Machine-learning estimates, not calculations

1. Cd(0001) on Mo2N(101) (anti-anatase structure): ML-predicted r2SCAN+rVV10 (remark: this method has passed no lab check, and failed one on pairs that react) work of separation 1.77 J/m2
2. Rh(111)/thortveitite-type Y2Si2O7(110) interface: ML-predicted r2SCAN+rVV10 (remark: this method failed a lab check: a work of adhesion's change between two substrates) work of separation 1.14 J/m2
3. La(001)/GeO2(0001) (quartz type) interface: ML-predicted r2SCAN+rVV10 (remark: this method failed a lab check: a work of adhesion's change between two substrates) work of separation 2.23 J/m2
4. tetragonal BaCu2O2(001) covered by tetragonal MnAl(001): ML-predicted r2SCAN+rVV10 (remark: this method failed a lab check: work of separation) work of separation 1.92 J/m2
5. hexagonal YCu5(0001) covered by fcc Pd(111): ML-predicted r2SCAN+rVV10 work of separation 4.41 J/m2
6. orthorhombic Ir2Si(001) covered by tetragonal HfH2(112): ML-predicted r2SCAN+rVV10 work of separation 3.46 J/m2
7. tetragonal CuGaSe2(110) covered by β-ZrMo2O8(001): ML-predicted r2SCAN+rVV10 work of separation 0.52 J/m2
8. cubic ThN(100) covered by rhombohedral Ni3Se2(10-11): ML-predicted r2SCAN+rVV10 work of separation 2.04 J/m2